# ML estimates for known or invented materials (not first-principles results)

With ML-r²SCAN+rVV10, we obtain for the titanium tin silicide TiSnSi (space group Pnma, no. 62) a shear modulus of 61 GPa. Calculations on Li8Ag4Te3S3 (space group P4/n, no. 85) with ML-r²SCAN+D4 yield a shear modulus of 18.8 GPa. With ML-r2SCAN, we obtain for ZrTaN3 (space group Cmcm) a shear modulus of 154 GPa. Calculations on intermetallic ZrNi3 (space group Pm-3m, no. 221) with ML-r2SCAN yield a shear modulus of 80 GPa. Calculations on Sc12C5S (space group C2/m, no. 12) with ML-r2SCAN yield a shear modulus of 39.4 GPa. Calculations on intermetallic MgIn3 (space group Pm-3m, no. 221) with ML-r2SCAN yield a shear modulus of 9.4 GPa. Calculations on Sr4LiLaTeO4 (space group Cmcm) with ML-r²SCAN+rVV10 yield a shear modulus of 38.3 GPa. With ML-r2SCAN, we obtain for the gallium silver telluride Ga14Ag5Te5 (space group Amm2, no. 38) a shear modulus of 17.4 GPa.